Machine-learning estimates for possibly hypothetical materials (not simulated directly):

We ran ML-r²SCAN+rVV10 on Be2Al2Se4S (space group P-3m1) (at 300 K) and found that its isotope-pure lattice thermal conductivity (LTC) is 12 W m⁻¹ K⁻¹.

We ran ML-r²SCAN on GeIrTe (space group P21/c) and found that its average LTC at 300 K excluding isotope scattering, from r2SCAN Boltzmann transport calculations is 20 W m⁻¹ K⁻¹.

We ran ML-r²SCAN on famatinite-type InGa3N4 (temperature: 300) and found that its average LTC at 300 K excluding isotope scattering, from r2SCAN Boltzmann transport calculations is 97 W m⁻¹ K⁻¹.

We ran ML-r²SCAN on CaCdHf2O6 (space group P4/nbm) and found that its average LTC at 300 K excluding isotope scattering, from r2SCAN Boltzmann transport calculations is 3 W m⁻¹ K⁻¹.

When IrAs2 (space group P21/c) is calculated with ML-r²SCAN, the average LTC at 300 K excluding isotope scattering, from r2SCAN Boltzmann transport calculations is 31 W m⁻¹ K⁻¹.

When AgCuZnSiS4 (space group P21/c) (temperature: 300) is calculated with ML-r²SCAN, the average LTC at 300 K excluding isotope scattering, from r2SCAN Boltzmann transport calculations is 1.3 W m⁻¹ K⁻¹.

We ran ML-r²SCAN on Ba3SrZr2O9 (space group C2/c) (at 300 K) and found that its isotope-pure lattice thermal conductivity (LTC) is 1.3 W m⁻¹ K⁻¹.

We ran ML-r²SCAN+rVV10 on Hg2GaSe3Br (space group P21) (temperature: 300) and found that its average LTC at 300 K excluding isotope scattering, from r2SCAN Boltzmann transport calculations is 0.5 W m⁻¹ K⁻¹.

When Al2Ga4W2SO18 (space group P-3m1) (temperature: 300) is calculated with ML-r²SCAN, the average LTC at 300 K excluding isotope scattering, from r2SCAN Boltzmann transport calculations is 8 W m⁻¹ K⁻¹.

When Li10Si5Te9Se6 (space group Pbcn) (temperature: 300) is calculated with ML-r²SCAN+rVV10, the average LTC at 300 K excluding isotope scattering, from r2SCAN Boltzmann transport calculations is 0.8 W m⁻¹ K⁻¹.

We ran ML-r²SCAN on CdZnTeS (space group R3m) and found that its average LTC at 300 K excluding isotope scattering, from r2SCAN Boltzmann transport calculations is 8 W m⁻¹ K⁻¹.

When K3LiMo6Se8 (space group P-1) is calculated with ML-r²SCAN, the average LTC at 300 K excluding isotope scattering, from r2SCAN Boltzmann transport calculations is 1.0 W m⁻¹ K⁻¹.